Estimated by a model fitted to DFT

orthorhombic nickel monosilicide (111) deposited on hexagonal dysprosium (0001)
functional: ML-estimated r²SCAN+rVV10
ideal work of separation: 3.65 J/m^2

bcc potassium (100) deposited on hexagonal niobium nitride (101̄2)
functional: ML-estimated r²SCAN+rVV10
ideal work of separation: 1.32 J/m^2